compound  symmetry  case  method  remark  result
amorphous SiO2/HfO2 with an oxide layer of 75% Al and 25% V  -  -  ML-r²SCAN  a learned potential made the glass; this method failed a lab check; the HfO2 is largely crystalline  ΔVt 0.123 V
VCoSi on BeTe(110)  -  -  ML-r²SCAN  -  γ_int 1.94 J/m2
Hf2Te7  P2_1/m, #11  tellurium vacancy migration, ion charge: 2, path: the easiest  ML-HSE06 on a learned potential's paths  -  diffusion energy barrier 0.95 eV
antiperovskite K3OBr  -  -  ML-r²SCAN  -  average LTC at room temperature excluding isotope scattering, from r2SCAN Boltzmann transport calculations 0.99 W/(m K)
tin (Sn)  I4_1/amd, #141  Ge at infinite dilution  ML-r²SCAN  -  solution energy referenced to the solute's elemental chemical potential 0.47 eV
Be2AlPTe2  P63mc  (10-10) surface  ML-r²SCAN  -  surface energy σ 0.51 J/m2
Pca2_1 ZrO2 (100) with a F-43m BN (110) overlayer  -  -  ML-r2SCAN+rVV10  this method failed a lab check  W_sep 2.15 J/m2
Tm3Rh3Ga8  Immm  (112) surface  ML-r²SCAN  -  WF 4.03 eV
HfZrCoAs  P2_1/m, #11  -  ML-r²SCAN  -  bulk modulus B 149 GPa
Mg2TaFe8O14  P21  -  ML-r2SCAN+U  -  rigidity modulus 64 GPa
amorphous Ti51Sc31Zr18 oxide  -  -  ML-r²SCAN  a learned potential made the glass  DC dielectric constant 26.1
ZrRh3 on GaAs(110)  -  -  ML-r2SCAN with HSE06 band edges  this method failed a lab check  n-type SBH 0.57 eV
P4/nmm SrHCl (001)/Fd-3m Si (100) interface  -  -  ML-r2SCAN+rVV10 with HSE06 band edges  -  valence band offset (SrHCl relative to Si) -2.24 eV
ordered FeCo3Si1.5Ge1.5  R-3m, #166  -  ML-r²SCAN  -  estimated bandgap energy 0.00 eV
Ni12GeSb3  P4/mmm  neutral Sb vacancy, Sb-rich  ML-r²SCAN  -  E_form 1.61 eV
Hf2V2O9 (10-1) surface  C2/m, #12  -  ML-r2SCAN+U  -  surface energy σ 0.70 J/m2
CeTaSb2 (001) surface  P4/nmm, #129  -  ML-RPBE  -  DFT-RPBE adsorption energy E_ads of H -0.23 eV
Mg3Ga2Al4  C2/m, #12  -  ML-r²SCAN  -  bulk modulus B 62 GPa
LiRuF4  P21/c  -  ML-r²SCAN  -  E_form -2.33 eV/atom
magnesium silicon oxynitride glass (Si/(Mg+Si) = 0.41, N/(N+O) = 0.09)  -  -  ML-r²SCAN  a learned potential made the glass  estimated electronic band gap taking tail states into account 3.56 eV
SrAg2SiS4  I222, #23  -  ML-HSE06  -  high-frequency dielectric constant ε_∞ 5.45
Nb4VRu5  P4/mmm, #123  -  ML-r²SCAN  -  ω_p 4.60 eV
calcium thioaluminate (CaAl2S4)  P2_1/c, #14  -  ML-r²SCAN  -  average LTC at room temperature excluding isotope scattering, from r2SCAN Boltzmann transport calculations 1.20 W/(m K)
amorphous Si52Al42Ti6 oxynitride with 25% N  -  -  ML-r²SCAN  a learned potential made the glass  energy of formation -2.48 eV/atom